Machine-learning estimates, not calculations

We ran ML-estimated r2SCAN+rVV10 on CuZn(110) on ZnWO4(010) (wolframite structure) (remark: this method failed a lab check: a work of adhesion's change between two substrates) and found that its interfacial work of separation is 0.67 J/m².
We ran ML-estimated r2SCAN+rVV10 on YZn(100)/SnO(001) (remark: this method failed a lab check: work of separation) and found that its interfacial work of separation is 1.05 J/m².
When BaSrTi2O6(100) [perovskite (110)]/CdF2(110) is calculated with ML-estimated r2SCAN+rVV10, the interfacial work of separation is 1.47 J/m².
When V3Ge(110)/YPtSb(110) is calculated with ML-estimated r2SCAN+rVV10 (remark: this method failed a lab check: work of separation), the interfacial work of separation is 3.17 J/m².
When Ag(100)/Ca(110) is calculated with ML-estimated r2SCAN+rVV10, the interfacial work of separation is 1.58 J/m².
We ran ML-estimated r2SCAN+rVV10 on CoSn2(100)/Y3Ge4(001) and found that its interfacial work of separation is 1.56 J/m².
We ran ML-estimated r2SCAN+rVV10 on SrIn2P2(10-10)/LaCuOSe(100) and found that its interfacial work of separation is 0.59 J/m².
When FeNi3(110)/SrY2O4(001) is calculated with ML-estimated r2SCAN+rVV10 (remark: this method failed a lab check: work of separation), the interfacial work of separation is 1.71 J/m².
We ran ML-estimated r2SCAN+rVV10 on CrB4(101)/Ag2ZnSnS4(001) (remark: this method failed a lab check: work of separation) and found that its interfacial work of separation is 1.04 J/m².
We ran ML-estimated r2SCAN+rVV10 on Fd-3m Bi2Ir2O7(111) on R3m Sb2TeSe2(0001) (remark: this method failed a lab check: work of separation) and found that its interfacial work of separation is 0.67 J/m².
When Mo2C(101)/Ti3AlC(110) is calculated with ML-estimated r2SCAN+rVV10, the interfacial work of separation is 5.42 J/m².
We ran ML-estimated r2SCAN+rVV10 on a film of Be(0001) on B-ended ZrB2(0001) (remark: this method has passed no lab check, and failed one on pairs that react) and found that its interfacial work of separation is 3.97 J/m².
When NbRh3(111)/BeO(0001)A is calculated with ML-estimated r2SCAN+rVV10 (remark: this method failed a lab check: work of separation), the interfacial work of separation is 2.44 J/m².
We ran ML-estimated r2SCAN+rVV10 on Pm-3m YMg(100) on Cmcm Gd3NbO7(010) (remark: this method failed a lab check: work of separation) and found that its interfacial work of separation is 1.54 J/m².
We ran ML-estimated r2SCAN+rVV10 on Rb2S(110)/rhombohedral LaAlO3(01-12) and found that its interfacial work of separation is 1.03 J/m².
We ran ML-estimated r2SCAN+rVV10 on CsS(010)/ZnV2O6(10-1) and found that its interfacial work of separation is 0.53 J/m².